Values estimated by a neural network for materials that may not exist (not simulated directly).

We ran ML-r2SCAN+rVV10 on D03 LaMg3(110) on monoclinic Ni3Sn4(100) and found that its contact potential is -0.7 eV.
When bcc Na(110) on tetragonal Ni3P(110) is calculated with ML-r2SCAN+rVV10, the contact potential is -1.9 eV.
We ran ML-r2SCAN+rVV10 on hexagonal Ti(0001) on cubic HfN(100), fit 2 and found that its contact potential is 2.5 eV.
We ran ML-r2SCAN+rVV10 on Pm-3m Ti3AlC(100) on Cmcm YGe3(010) and found that its contact potential is -0.6 eV.
When pyrochlore Bi2Ir2O7(111) on hexagonal TaB2(0001), fit 3 is calculated with ML-r2SCAN+rVV10, the contact potential is -0.2 eV.
We ran ML-r2SCAN+rVV10 on hexagonal NiSb(0001) on C40 TaGe2(0001) and found that its contact potential is 0.1 eV.
When hexagonal HfB2(0001) on hexagonal TiB2(10-12) is calculated with ML-r2SCAN+rVV10, the contact potential is 1.4 eV.
When P63/mmc Zr(0001) on P63/mmc Ti2AlN(0001) is calculated with ML-r2SCAN+rVV10, the contact potential is -0.5 eV.
We ran ML-r2SCAN+rVV10 on orthorhombic PdGe(011) on cubic AuZn(110) and found that its contact potential is -0.2 eV.
When tetragonal YB4(110) on cubic MgAg(110) is calculated with ML-r2SCAN+rVV10, the contact potential is 0.2 eV.
We ran ML-r2SCAN+rVV10 on TiSi2(021) (Cmcm) on cubic TaN(100), fit 2 and found that its contact potential is 1.8 eV.
When Pm-3m ScPt3(111) on Pm-3m HfIr3(100) is calculated with ML-r2SCAN+rVV10, the contact potential is -0.2 eV.
When cubic NiAl(110) on tetragonal Sn(110) is calculated with ML-r2SCAN+rVV10, the contact potential is 0.4 eV.
When Pm-3m TiIr3(100) on I4/mmm In(101) is calculated with ML-r2SCAN+rVV10, the contact potential is 1.1 eV.
When cubic Cu3Au(110) on hexagonal MnBi(10-11), fit 3 is calculated with ML-r2SCAN+rVV10, the contact potential is 1.0 eV.
We ran ML-r2SCAN+rVV10 on cubic HfC(100) on fcc Cu(111), fit 3 and found that its contact potential is -0.8 eV.
When cubic LaS(100) on pyrite-type PdSb2(100) is calculated with ML-r2SCAN+rVV10, the contact potential is -2.6 eV.
We ran ML-r2SCAN+rVV10 on hexagonal WN(0001) on cubic NbN(100) and found that its contact potential is 2.2 eV.
We ran ML-r2SCAN+rVV10 on R-3m PdCoO2(01-12) on Fm-3m TiC(100) and found that its contact potential is 0.4 eV.
When trigonal Co2AlSi2(11-20) on AlB2-type YSi2(10-11), fit 4 is calculated with ML-r2SCAN+rVV10, the contact potential is 0.8 eV.
We ran ML-r2SCAN+rVV10 on monoclinic TaSe3(001) on L12 CuAu3(110), fit 3 and found that its contact potential is 0.6 eV.
We ran ML-r2SCAN+rVV10 on hexagonal Ta3AlC2(0001) on tetragonal MoSi2(101), fit 3 and found that its contact potential is -0.1 eV.
When P63/mmc V2AlC(0001) on I41md TaP(001) is calculated with ML-r2SCAN+rVV10, the contact potential is 0.3 eV.
When tetragonal BaNb7O9(001) on monoclinic Nb6C5(021) is calculated with ML-r2SCAN+rVV10, the contact potential is -0.6 eV.
When rhombohedral NiS(11-20) on cubic TiC(100) is calculated with ML-r2SCAN+rVV10, the contact potential is 1.0 eV.
When Cmcm BaPd(111) on P4/mmm TaRu(101) is calculated with ML-r2SCAN+rVV10, the contact potential is -2.0 eV.
We ran ML-r2SCAN+rVV10 on rutile RuO2(100) on hexagonal RuB2(10-11) and found that its contact potential is 0.8 eV.
When CsCl-type NdCd(100) on bcc V(100) is calculated with ML-r2SCAN+rVV10, the contact potential is -0.6 eV.
When fcc Au(100) on tetragonal Ni2B(101) is calculated with ML-r2SCAN+rVV10, the contact potential is 0.1 eV.
We ran ML-r2SCAN+rVV10 on cubic HfN(100) on tetragonal Ti4O5(101) and found that its contact potential is -1.2 eV.
When face-centered cubic Ag(111) on hexagonal Ta2AlC(0001) is calculated with ML-r2SCAN+rVV10, the contact potential is -0.6 eV.
When γ′-Cu3Al(001) on orthorhombic AuSn4(010) is calculated with ML-r2SCAN+rVV10, the contact potential is 0.5 eV.